Surrogate-model predictions

Calculations on Cmcm ZrSi2(010) on P-31c Ti6O(0001) with estimated r²SCAN+rVV10 yield an interface separation energy of 5.29 J/m².
With estimated r²SCAN+rVV10, we obtain for CoPt(001) (P4/mmm)/ZnAl$_{2}$Te$_{4}$(100) (I$\bar{4}$) (remark: this method failed a lab check: work of separation) an interface separation energy of 1.93 J/m².
With estimated r²SCAN+rVV10, we obtain for I4/mmm TiH2(101) on R-3m CuRhO2(10-14) (remark: this method failed a lab check: work of separation) an interface separation energy of 2.94 J/m².
With estimated r²SCAN+rVV10, we obtain for BaPd(111) (Cmcm)/Bi$_{2}$Te$_{3}$(0001) (R$\bar{3}$m) (remark: this method failed a lab check: work of separation) an interface separation energy of 1.09 J/m².